Surrogate-model predictions

| Formula | Space group | Case | Functional | Remark | Result |
|---|---|---|---|---|---|
| C | Fd-3m | K on C's site next to Pd on C's site | ML-estimated HSE06 | shallow levels aren't counted | (−3/−2) CTL above the VBM 4.51 eV |
| h-BN | P63/mmc | F on N's site next to O on N's site | surrogate HSE06 | shallow levels aren't counted | (+2/+3) CTL above the VBM 1.42 eV |
| monoclinic ZrO2 | P21/c | Nb on Zr's site next to W on Zr's site | ML-predicted HSE06 | shallow levels aren't counted | (+1/+2) CTL above the VBM 3.35 eV |
| HfZrO4 | Pc | Re on Zr's site next to Se on O's site, an ordered alloy | estimated HSE06 | shallow levels aren't counted | (0/+1) CTL above the VBM 3.6 eV |